orthorhombic Al2SiB2 (Cmc21, #36) | ML-r²SCAN+rVV10 | formation energy per atom: -0.01 eV/atom
orthorhombic ScGaAl2 (Cmcm, #63) | ML-r2SCAN | formation energy per atom: -0.42 eV/atom
orthorhombic CaIn4 (Imma, #74) | ML-r2SCAN | formation energy per atom: -0.30 eV/atom
rhombohedral BaY2Ga18Ir7 (R3m, #160) | ML-r2SCAN | formation energy per atom: -0.58 eV/atom
orthorhombic Ba2MgTe3 (Pnma, #62) | ML-HSE06 | formation energy per atom: -1.70 eV/atom
tetragonal RbCa7W7ReO32 (P-4, #81) | ML-r2SCAN | formation energy per atom: -2.73 eV/atom
hexagonal InRe3C6 (P63/mcm, #193) | ML-r2SCAN | formation energy per atom: 0.26 eV/atom
GeVP4 (P3m1) | ML-r2SCAN | formation energy per atom: -0.26 eV/atom